Surrogate-model predictions for possibly hypothetical materials (not calculations):

Calculations on orthorhombic ZnAlBe<sub>2</sub>N<sub>3</sub> in P2<sub>1</sub>2<sub>1</sub>2, No. 18 with ML-r2SCANh yield an electronic dielectric constant of 4.68. Calculations on rhombohedral Zr<sub>8</sub>O<sub>3</sub>N<sub>9</sub> in R-3, No. 148 with ML-r2SCAN yield a B<sub>0</sub> of 204 GPa. With ML-r2SCAN, we obtain for orthorhombic In<sub>2</sub>BiSbO<sub>8</sub> in Cmmm, No. 65 (remark: without LO-TO splitting) a maximum zone-center phonon frequency (no LO-TO splitting) of 736 cm⁻¹. With ML-r2SCAN, we obtain for RbCaCr2In4As6 in P-3m1 a formation energy of -0.47 eV atom⁻¹. With ML-r2SCAN, we obtain for amorphous SiO2/HfO2 with an oxide layer of 50% Mo and 50% Pr (remark: a learned potential made the glass; this method failed a lab check; the HfO2 is largely crystalline) a V<sub>th</sub> shift of -0.401 V. With ML-r2SCAN+rVV10 with HSE06 band edges, we obtain for a film of SrPd<sub>5</sub>(11-21) (P6/mmm) on K<sub>2</sub>Te(111) (Fm-3m) (remark: this method failed a lab check) an n-type Schottky barrier of 0.51 eV. Calculations on the (110) cubic BiNbRh<sub>2</sub> surface in Fm-3m, No. 225 with ML-r2SCAN yield a work function of 4.27 eV. With ML-r2SCAN, we obtain for a neutral Ti vacancy in TiYRh2 in P63/mmc (Ti-rich) a formation energy of 2.72 eV. With an ML model of the study of a defect (r2SCAN, against HSE06's band edges), we obtain for an As self-interstitial in tetragonal Si<sub>2</sub>InAs in I-42d, No. 122 (remark: further charges may be stable) a defect formation energy for a midgap Fermi level, minimized over the allowed atomic chemical potentials of 3.30 eV. With ML-r2SCAN, we obtain for largely disordered TaLu on amorphous ZrO2 with 2 O/nm² between them (remark: a learned potential made the glass) an unrelaxed work of adhesion of 4.99 J/m². With ML-RPBE, we obtain for the (100) cubic Nb<sub>3</sub>ZrC<sub>4</sub> surface in Pm-3m, No. 221 a ΔE_S (RPBE) of -0.90 eV. Calculations on Y as a dilute alloying solute in tetragonal elemental tin in I4<sub>1</sub>/amd, No. 141 with ML-r2SCAN yield a solution energy relative to the elemental solute of -1.18 eV. Calculations on the (31-1) monoclinic Os<sub>2</sub>Be<sub>3</sub>O<sub>8</sub> surface in C2/m, No. 12 with ML-r2SCAN yield a VBM depth below vacuum of 6.06 eV. With ML-r2SCAN+rVV10 with HSE06 band edges, we obtain for YVO<sub>4</sub>(110) covered by RuAl(110) an n-type Schottky barrier of 0.40 eV. With ML-r2SCAN with hybrid band edges, we obtain for amorphous Y0.8Zr0.2O1.6 on Ge (remark: a learned potential made the glass; this method failed a lab check) a conduction band offset (CBO, Y<sub>0.8</sub>Zr<sub>0.2</sub>O<sub>1.6</sub> relative to Ge) of 2.51 eV. With ML-r2SCAN, we obtain for C18H16N4Pt in C2/c an electron effective mass of 4.5 mₑ. With ML-r2SCAN+rVV10, we obtain for amorphous Ga–Ge–Si–Te (32 at.% Ga, 23 at.% Ge, 18 at.% Si and 27 at.% Te) (remark: a learned potential made the glass) a mass density (ρ) of 5.03 g/cm³. With ML-r2SCAN+rVV10, we obtain for monoclinic C<sub>14</sub>H<sub>17</sub>FO<sub>3</sub>S in P2<sub>1</sub>, No. 4 an electron effective mass of 7.2 mₑ. Calculations on amorphous Si-Al-B-O-N (cation ratio Si:Al:B = 64:31:5, N/(N+O) = 0.64) with ML-r2SCAN+rVV10 (remark: a learned potential made the glass) yield a Young's modulus (Y) of 194 GPa. Calculations on amorphous Hf<sub>0.7</sub>Pb<sub>0.3</sub>O<sub>x</sub> with ML-r2SCAN+rVV10 (remark: a learned potential made the glass) yield a Young's modulus (Y) of 88 GPa. Calculations on Al-ended Ta<sub>2</sub>AlC(0001) covered by V(110) with ML-r2SCAN+rVV10 (remark: this method failed a lab check) yield a reversible work per unit area to separate the interface into two free surfaces of 4.34 J/m². Calculations on monoclinic BiRh<sub>2</sub>La<sub>2</sub>Sb in Pm, No. 6 with ML-r2SCAN yield an electron effective mass of 0.59 mₑ. Calculations on rhombohedral manganese tungsten oxide MnWO3 (0001) in R-3, #148 with an ML model of the study of adsorption in HSE06+D4 (starting from r2SCAN's structures) yield a HSE06-D4 adsorption energy of OH of -0.50 eV. Calculations on bilayer Ga2Si4O11 with ML-r2SCAN+rVV10 (remark: this method failed a lab check) yield an energy per unit area required to separate the layers of 0.270 J/m². Calculations on the Ga<sub>0.75</sub>In<sub>0.25</sub>As/Al<sub>0.5</sub>In<sub>0.5</sub>P heterojunction, pseudomorphic on GaAs(001) with ML-HSE06 + SOC (remark: this method failed a lab check) yield a valence band offset E<sub>v</sub>(In<sub>0.25</sub>Ga<sub>0.75</sub>As) − E<sub>v</sub>(In<sub>0.5</sub>Al<sub>0.5</sub>P) of 0.87 eV. With ML-r2SCAN+U+rVV10, we obtain for monoclinic FeFrCl<sub>3</sub> in C2/c, No. 15 an electron effective mass of 14.9 mₑ. With ML-r2SCAN with HSE06 band edges, we obtain for a substitutional Ni impurity at the Te site in hexagonal BaGeTeO<sub>6</sub> in P-6c2, No. 188 (optimal growth conditions for forming the defect) (remark: further charges may be stable) a formation energy for E<sub>F</sub> in the middle of the band gap of 4.04 eV. Calculations on GaN(000-1) contacted by HfPd<sub>3</sub> with ML-r2SCAN with HSE06 band edges (remark: this method failed a lab check) yield an n-type Schottky barrier of 1.12 eV. With ML-r2SCAN+rVV10 with HSE06 band edges, we obtain for tetragonal zirconia-type ZrO<sub>2</sub>(001) covered by Bi(0001) an n-type Schottky barrier of 1.27 eV. Calculations on monoclinic Bi<sub>5</sub>ScB<sub>10</sub>O<sub>24</sub> in P2<sub>1</sub>, No. 4 with ML-HSE06+D3 yield an estimated E<sub>g</sub> of 5.06 eV. With ML-r2SCAN, we obtain for monoclinic ZnPdBa<sub>3</sub> in P2<sub>1</sub>/m, No. 11 a plasma frequency ω<sub>p</sub> of 1.88 eV. Calculations on Zn0.4375Cd0.5625Se/MgS0.8125Se0.1875 on InP(001) with ML-HSE06 + SOC (remark: this method failed a lab check) yield a conduction band offset E<sub>c</sub>(MgS<sub>0.8125</sub>Se<sub>0.1875</sub>) − E<sub>c</sub>(Zn<sub>0.4375</sub>Cd<sub>0.5625</sub>Se) of 1.16 eV.